Machine-learning estimates, not calculations

Formula & Functional & Remark & Result \\
\hline
Fm-3m TaC(100) on Pm-3m Ti3AlN(100) & surrogate r2SCAN+rVV10 & - & work of interfacial separation 2.59 J/m^2 \\
Pm-3m SrMg(100) on Fm-3m Co(111) & surrogate r2SCAN+rVV10 & - & work of interfacial separation 2.46 J/m^2 \\
P6$_3$/mmc Ta$_2$GaC(0001)/P6$_3$mc MgTe(11$\bar{2}$0) stack & surrogate r2SCAN+rVV10 & this method failed a lab check: work of separation & work of interfacial separation 1.73 J/m^2 \\
P6$_3$/mmc AuSn(0001)/Pm$\bar{3}$m PdCu$_3$(110) stack & surrogate r2SCAN+rVV10 & - & work of interfacial separation 2.92 J/m^2 \\
I4/mcm Fe2B(101) on P-3m1 PtSe2(0001) & surrogate r2SCAN+rVV10 & - & work of interfacial separation 1.54 J/m^2 \\
Cu(111)/Sn-terminated SrSnO$_3$(010) & surrogate r2SCAN+rVV10 & this method failed a lab check: a work of adhesion's change between two substrates & work of separation (WoS) 1.59 J/m^2 \\
Fd$\bar{3}$m YPt$_2$(100)/Cmcm ZrSi$_2$(010) stack & surrogate r2SCAN+rVV10 & - & work of interfacial separation 3.73 J/m^2 \\
R$\bar{3}$c LaCuO$_3$(10$\bar{1}$4)/Pm$\bar{3}$m Sr$_3$BiN(110) stack & surrogate r2SCAN+rVV10 & this method failed a lab check: work of separation & work of interfacial separation 1.88 J/m^2 \\
Pnma BaCu$_2$Se$_2$(100)/P$\bar{6}$m2 InSe(0001) stack & surrogate r2SCAN+rVV10 & - & work of interfacial separation 0.53 J/m^2 \\
P4/mmm FePt(100)/I4$_1$md NbAs(001) stack & surrogate r2SCAN+rVV10 & - & work of interfacial separation 4.48 J/m^2 \\
P63/mmc Dy(0001) on P-3m1 Hf2N2S(0001) & surrogate r2SCAN+rVV10 & this method failed a lab check: work of separation & work of interfacial separation 3.09 J/m^2 \\
Pnma SrH2(100) on P21/m HfSe3(101) & surrogate r2SCAN+rVV10 & - & work of interfacial separation 0.81 J/m^2 \\